# Estimates from a network trained on simulations for real and hypothetical materials

Calculations on Sc6NbGa [Fmmm] with ML-DFT-r2SCAN yield a reflectance at 450 nm of 47.8 %. Calculations on La2Pt2As [P4/mbm] with ML-r2SCAN+rVV10 yield a reflectance at 450 nm of 46.2 %. With ML-DFT-r2SCAN, we obtain for cubic MnAlCdCo [Fm-3m] a reflectance at 450 nm of 45.9 %. With ML-DFT-r2SCAN, we obtain for monoclinic SrIrInGa [C2/m] a reflectance at 450 nm of 45.3 %. With ML-DFT-r2SCAN, we obtain for monoclinic Y3Hf4Zn7 [C2/m] a reflectance at 450 nm of 51.7 %. With ML-DFT-r2SCAN, we obtain for tetragonal LaCoRuV2 [I-4m2] a reflectance at 450 nm of 57.1 %. With ML-DFT-r2SCAN, we obtain for tetragonal ZnVNi2Ge4 [P4mm] a reflectance at 450 nm of 53.0 %. With ML-DFT-r2SCAN, we obtain for orthorhombic Ba2Al22Pd3Pt8Rh3 [Pmn21] a reflectance at 450 nm of 45.4 %.